| crystal | symmetry | system | method | remark | result |
|---|---|---|---|---|---|
| monoclinic P8H9ClO3 | #4 | - | ML-r2SCAN+rVV10 | - | effective mass of electrons 3.3 m_0 |
| ZnGeSe2 | R3m | - | ML-hybrid DFT (HSE06) | - | predicted energy gap 1.52 eV |
| triclinic BaTlBr2Cl3 | #1 | - | ML-r2SCAN+rVV10 | - | effective mass of electrons 0.68 m_0 |
| orthorhombic TaTiMo | #42 | (101) facet | ML-DFT (r2SCAN) | - | E_vac − EF 3.93 eV |
| orthorhombic PtSi(100)/orthorhombic Cs2P3(001) interface | - | - | ML-r2SCAN+rVV10 with HSE06 band edges | this method failed a lab check | electron Schottky barrier 1.36 eV |
| cubic LuPd(111) with a monoclinic Bi2Se3O10(100) overlayer | - | - | ML-r2SCAN+rVV10 | this method failed a lab check | work of interfacial separation 3.75 J m⁻² |
| orthorhombic Rb2GeAs2 | #72 | (010) facet | ML-DFT (r2SCAN) | - | specific surface energy 0.17 J m⁻² |
| trigonal RbSbCdBr6 | #149 | - | ML-r2SCAN+rVV10 | - | effective mass (holes) 8.7 m_0 |
| non-crystalline Ti0.65La0.35O1.825 | - | - | ML-DFT (r2SCAN) | a learned potential made the glass | total dielectric constant (electronic + ionic) 26.9 |
| NaTaO3/Ca0.5Pb0.5Hf0.75Ti0.25O3 heterostructure, (001) orientation, at the in-plane lattice constant of LaGaO3 | - | - | an ML model of a dielectric-dependent hybrid + spin-orbit coupling | this method failed a lab check | conduction band step from the first layer to the second layer 0.40 eV |
| K3RbMn2Se6 | C2/c | - | ML-hybrid DFT (HSE06) | - | predicted energy gap 0.09 eV |
| tetragonal Cu2InGaS4 | #82 | - | ML-r2SCANh | - | high-frequency dielectric constant 6.81 |
| orthorhombic SrCaIn2Sn5Rh | #63 | - | ML-DFT (r2SCAN) | - | bare plasma frequency ωpl 3.89 eV |
| orthorhombic Au5Ge2 | #72 | Ge_Au–Au_Ge double antisite, charge: 0 | ML-DFT (r2SCAN) | - | close anti-site pair energy 0.56 eV |
| monoclinic CsNpBr6 | #12 | - | ML-hybrid DFT (HSE06) | - | predicted energy gap 1.64 eV |
| double-layer TaOsS4 | - | - | ML-r2SCAN+rVV10 | this method failed a lab check | interlayer separation energy 0.362 J m⁻² |
| a-ZrO2–WNb interface | - | - | ML-DFT (r2SCAN) | a learned potential made the glass | work of adhesion Wad for rigid separation 3.29 J m⁻² |
| Pb0.5Sr0.5TiO3/KNbO3 heterostructure, (001) orientation, at the in-plane lattice constant of LaAl0.75Sc0.25O3 | - | - | an ML model of a dielectric-dependent hybrid + spin-orbit coupling | this method failed a lab check | conduction band step from the first layer to the second layer -0.68 eV |
| β-Ga0.75Al1.25O3/β-Al1.25In0.5Ga0.25O3 heterostructure, (001) orientation, at the in-plane lattice constant of β-Al0.75Ga1.25O3 | - | - | an ML model of a dielectric-dependent hybrid + spin-orbit coupling | this method failed a lab check | valence band step from the second layer to the first layer -0.22 eV |
| Pd(001) on B-ended VB2(0001) (aluminium diboride structure) | - | - | ML-r2SCAN+rVV10 | this method failed a lab check | work of separation (WoS) 4.21 J m⁻² |
| YCd3 | Fm-3m | - | ML-DFT (r2SCAN) | - | bare plasma frequency ωpl 5.67 eV |
| In0.75Al0.25P/In0.5625Al0.4375As on Si0.25Ge0.75(001) | - | - | ML-HSE06 + spin-orbit coupling | this method failed a lab check | valence band step from the second layer to the first layer -0.47 eV |
| V(110) coating on Zr-ended SrZrO3(010) (orthorhombic perovskite structure) | - | - | ML-r2SCAN+rVV10 with HSE06 band edges | - | electron Schottky barrier 1.21 eV |
| trigonal HgTe7 | #152 | - | ML-r2SCAN and r2SCAN+rVV10 | - | high-frequency dielectric constant 26.4 |